# Output of a DFT surrogate for real and hypothetical materials (not first-principles results)

ML-r2SCAN gives the a-SiO2/a-HfO2 interface with V–W oxide interlayer (cation ratio 75:25) (remark: a learned potential made the glass; this method failed a lab check; the HfO2 is largely crystalline) a Vth shift of -0.221 V. ML-r2SCAN predicts that the a-SiO2/a-HfO2 interface with Po–Ti oxide interlayer (cation ratio 50:50) (remark: a learned potential made the glass; this method failed a lab check; the HfO2 is largely crystalline) has a Vth shift of -0.741 V. ML-r2SCAN gives amorphous SiO2/HfO2 with an oxide layer of Tl (remark: a learned potential made the glass; this method failed a lab check; the HfO2 is largely crystalline) a Vth shift of -1.157 V. ML-r2SCAN gives the a-SiO2/a-HfO2 interface with Ba–La oxide interlayer (cation ratio 50:50) (remark: a learned potential made the glass; this method failed a lab check; the HfO2 is largely crystalline) a Vth shift of -1.063 V. ML-r2SCAN gives amorphous SiO2/HfO2 with an oxide layer of Pa (remark: a learned potential made the glass; this method failed a lab check; the HfO2 is largely crystalline) a Vth shift of -0.213 V. ML-r2SCAN gives an amorphous SiO2–HfO2 dielectric stack whose thorium oxide interlayer contains 10.9×10¹⁴ cations per square centimetre (remark: a learned potential made the glass; this method failed a lab check; the HfO2 is largely crystalline) a Vth shift of -0.413 V. ML-r2SCAN gives amorphous SiO2/HfO2 with an oxide layer of 75% Ba and 25% Lu (remark: a learned potential made the glass; this method failed a lab check; the HfO2 is largely crystalline) a Vth shift of -1.128 V. ML-r2SCAN predicts that the a-SiO2/a-HfO2 interface with Zr–Ra oxide interlayer (cation ratio 75:25) (remark: a learned potential made the glass; this method failed a lab check; the HfO2 is largely crystalline) has a Vth shift of -0.493 V. ML-r2SCAN gives the a-SiO2/a-HfO2 interface with Ti–Zr oxide interlayer (cation ratio 75:25) (remark: a learned potential made the glass; this method failed a lab check; the HfO2 is largely crystalline) a Vth shift of -0.066 V. ML-r2SCAN gives the a-SiO2/a-HfO2 interface with Ho–Gd oxide interlayer (cation ratio 50:50) (remark: a learned potential made the glass; this method failed a lab check; the HfO2 is largely crystalline) a Vth shift of -0.392 V. ML-r2SCAN predicts that the a-SiO2/a-HfO2 interface with Pr–Sr oxide interlayer (cation ratio 75:25) (remark: a learned potential made the glass; this method failed a lab check; the HfO2 is largely crystalline) has a Vth shift of -0.798 V. ML-r2SCAN predicts that the a-SiO2/a-HfO2 interface with Lu–Ta oxide interlayer (cation ratio 75:25) (remark: a learned potential made the glass; this method failed a lab check; the HfO2 is largely crystalline) has a Vth shift of -0.140 V. ML-r2SCAN gives the a-SiO2/a-HfO2 interface with Dy–Pr oxide interlayer (cation ratio 75:25) (remark: a learned potential made the glass; this method failed a lab check; the HfO2 is largely crystalline) a Vth shift of -0.449 V. ML-r2SCAN gives the a-SiO2/a-HfO2 interface with Bi–Ge oxide interlayer (cation ratio 75:25) (remark: a learned potential made the glass; this method failed a lab check; the HfO2 is largely crystalline) a Vth shift of -0.615 V. ML-r2SCAN gives amorphous SiO2/HfO2 with an oxide layer of 50% Ca and 50% Pr (remark: a learned potential made the glass; this method failed a lab check; the HfO2 is largely crystalline) a Vth shift of -0.777 V. ML-r2SCAN predicts that the a-SiO2/a-HfO2 interface with Sc–Nb oxide interlayer (cation ratio 75:25) (remark: a learned potential made the glass; this method failed a lab check; the HfO2 is largely crystalline) has a Vth shift of -0.095 V. ML-r2SCAN predicts that the a-SiO2/a-HfO2 interface with Th–Ti oxide interlayer (cation ratio 75:25) (remark: a learned potential made the glass; this method failed a lab check; the HfO2 is largely crystalline) has a Vth shift of -0.299 V. ML-r2SCAN gives the a-SiO2/a-HfO2 interface with BO_x interlayer (remark: a learned potential made the glass; this method failed a lab check; the HfO2 is largely crystalline) a Vth shift of -0.140 V. ML-r2SCAN gives amorphous SiO2/HfO2 with an oxide layer of 50% Bi and 50% Sn, at 3.6×10¹⁴ cations/cm² (remark: a learned potential made the glass; this method failed a lab check; the HfO2 is largely crystalline) a Vth shift of -0.371 V. ML-r2SCAN predicts that the a-SiO2/a-HfO2 interface with Ag–Lu oxide interlayer (cation ratio 75:25) (remark: a learned potential made the glass; this method failed a lab check; the HfO2 is largely crystalline) has a Vth shift of -0.870 V. ML-r2SCAN predicts that amorphous SiO2/HfO2 with an oxide layer of 75% Sc and 25% V (remark: a learned potential made the glass; this method failed a lab check; the HfO2 is largely crystalline) has a Vth shift of -0.151 V. ML-r2SCAN predicts that amorphous SiO2/HfO2 with an oxide layer of 50% Ge and 50% Y (remark: a learned potential made the glass; this method failed a lab check; the HfO2 is largely crystalline) has a Vth shift of -0.190 V. ML-r2SCAN gives the a-SiO2/a-HfO2 interface with Dy–Ta oxide interlayer (cation ratio 75:25) (remark: a learned potential made the glass; this method failed a lab check; the HfO2 is largely crystalline) a Vth shift of -0.268 V. ML-r2SCAN gives the a-SiO2/a-HfO2 interface with V–Ca oxide interlayer (cation ratio 75:25) (remark: a learned potential made the glass; this method failed a lab check; the HfO2 is largely crystalline) a Vth shift of -0.361 V. ML-r2SCAN gives the a-SiO2/a-HfO2 interface with UO_x interlayer (remark: a learned potential made the glass; this method failed a lab check; the HfO2 is largely crystalline) a Vth shift of -0.257 V. ML-r2SCAN predicts that the a-SiO2/a-HfO2 interface with Ga–La oxide interlayer (cation ratio 75:25) (remark: a learned potential made the glass; this method failed a lab check; the HfO2 is largely crystalline) has a Vth shift of -0.153 V. ML-r2SCAN gives amorphous SiO2/HfO2 with an oxide layer of 75% Sc and 25% B (remark: a learned potential made the glass; this method failed a lab check; the HfO2 is largely crystalline) a Vth shift of -0.127 V. ML-r2SCAN gives an amorphous SiO2–HfO2 dielectric stack whose radium oxide interlayer contains 3.6×10¹⁴ cations per square centimetre (remark: a learned potential made the glass; this method failed a lab check; the HfO2 is largely crystalline) a Vth shift of -1.120 V. ML-r2SCAN gives the a-SiO2/a-HfO2 interface with Ag–Mg oxide interlayer (cation ratio 50:50) (remark: a learned potential made the glass; this method failed a lab check; the HfO2 is largely crystalline) a Vth shift of -0.789 V. ML-r2SCAN predicts that the a-SiO2/a-HfO2 interface with Ga–Al oxide interlayer (cation ratio 75:25) (remark: a learned potential made the glass; this method failed a lab check; the HfO2 is largely crystalline) has a Vth shift of 0.151 V. ML-r2SCAN predicts that the a-SiO2/a-HfO2 interface with Nb–W oxide interlayer (cation ratio 50:50) (remark: a learned potential made the glass; this method failed a lab check; the HfO2 is largely crystalline) has a Vth shift of -0.215 V. ML-r2SCAN gives the a-SiO2/a-HfO2 interface with Pm–In oxide interlayer (cation ratio 75:25) (remark: a learned potential made the glass; this method failed a lab check; the HfO2 is largely crystalline) a Vth shift of -0.462 V.